Output of a DFT surrogate for known or invented materials (not simulated directly):

## I4/mmm Na4OI2(001) on P42/mnm TiO2(100)
ML-r2SCAN+rVV10 with HSE06 band edges results
VBO (Na4OI2 relative to TiO2): 2.32 eV

## cubic BaZrO3(110) on SiC(100) [F-43m]
ML-r2SCAN+rVV10 with HSE06 band edges results
VBO (BaZrO3 relative to SiC): -2.28 eV

## Pn-3m Cu2O(110) on F-43m GaAs(110)
ML-r2SCAN+rVV10 with HSE06 band edges results
VBO (Cu2O relative to GaAs): -0.40 eV

## cubic CuI(110) on cubic ZnGa2O4(100)
ML-r2SCAN+rVV10 with HSE06 band edges results
VBO (CuI relative to ZnGa2O4): 3.35 eV

## rhombohedral Ga2O3(0001) on tetragonal CaHI(001)
ML-r2SCAN+rVV10 with HSE06 band edges results
VBO (Ga2O3 relative to CaHI): -0.51 eV

## X1-La2SiO5(100) on tetragonal Ga2AsP(001) [zincblende (100)]
ML-r2SCAN+rVV10 with HSE06 band edges results
VBO (La2SiO5 relative to Ga2AsP): -3.34 eV

## Cmce FeSi2(201) on F-43m NbRuSb(100), fit 2
ML-r2SCAN+rVV10 with HSE06 band edges results
VBO (FeSi2 relative to NbRuSb): 0.31 eV

## orthorhombic MoO3(100) on tetragonal BaHfN2(001)
ML-r2SCAN+rVV10 with HSE06 band edges results
VBO (MoO3 relative to BaHfN2): -2.36 eV

## cubic BaO(100) on Bi2TeS2(001) [P4/nmm], lattice match 2
ML-r2SCAN+rVV10 with HSE06 band edges results
VBO (BaO relative to Bi2TeS2): 0.14 eV

## tetragonal CdZnTe2(100) [zincblende (110)] on trigonal CaSb2O6(10-12)
ML-r2SCAN+rVV10 with HSE06 band edges results
VBO (CdZnTe2 relative to CaSb2O6): 3.41 eV

## cubic BAs(111)B on orthorhombic LaYO3(110)
ML-r2SCAN+rVV10 with HSE06 band edges results
VBO (BAs relative to LaYO3): 3.63 eV

## rhombohedral LiCoO2(10-14) on rhombohedral Ca2PI(10-14), lattice match 2
ML-r2SCAN+rVV10 with HSE06 band edges results
VBO (LiCoO2 relative to Ca2PI): -1.71 eV

## tetragonal Si3Ge(112) [diamond structure (110)] on cubic PbTe(110)
ML-r2SCAN+rVV10 with HSE06 band edges results
VBO (Si3Ge relative to PbTe): 0.30 eV

## orthorhombic SrGd2O4(100) on tetragonal GeO2(100)
ML-r2SCAN+rVV10 with HSE06 band edges results
remark: 4f levels left out
VBO (SrGd2O4 relative to GeO2): 2.78 eV

## cubic ZnGa2O4(110) on trigonal B2O3(01-11)
ML-r2SCAN+rVV10 with HSE06 band edges results
VBO (ZnGa2O4 relative to B2O3): 0.41 eV

## Fm-3m LiF(100) on Pnma MoO3(100)
ML-r2SCAN+rVV10 with HSE06 band edges results
VBO (LiF relative to MoO3): 0.36 eV

## hexagonal Si3N4(11-20) on orthorhombic Ta3N5(001)
ML-r2SCAN+rVV10 with HSE06 band edges results
VBO (Si3N4 relative to Ta3N5): -0.52 eV

## orthorhombic BaSi2O5(100) on hexagonal WS2(0001)
ML-r2SCAN+rVV10 with HSE06 band edges results
VBO (BaSi2O5 relative to WS2): -0.67 eV

## rhombohedral FeBO3(0001) on tetragonal BaMoO4(112)
ML-r2SCAN+rVV10 with HSE06 band edges results
VBO (FeBO3 relative to BaMoO4): 0.11 eV

## emplectite BiCuS2(001) on cubic ZnGa2O4(100), lattice match 2
ML-r2SCAN+rVV10 with HSE06 band edges results
VBO (BiCuS2 relative to ZnGa2O4): 2.87 eV

## cubic MgS(100) on orthorhombic GdAlO3(100)
ML-r2SCAN+rVV10 with HSE06 band edges results
remark: 4f levels left out
VBO (MgS relative to GdAlO3): 2.18 eV

## monoclinic ZrSe3(001) on hexagonal AgCoO2(0001)
ML-r2SCAN+rVV10 with HSE06 band edges results
VBO (ZrSe3 relative to AgCoO2): 0.53 eV

## Fm-3m K2SiF6(110) on P42/nmc HfO2(100)
ML-r2SCAN+rVV10 with HSE06 band edges results
VBO (K2SiF6 relative to HfO2): -3.59 eV

## cubic Gd2O3(110) on tetragonal ScVO4(100)
ML-r2SCAN+rVV10 with HSE06 band edges results
remark: 4f levels left out
VBO (Gd2O3 relative to ScVO4): 1.02 eV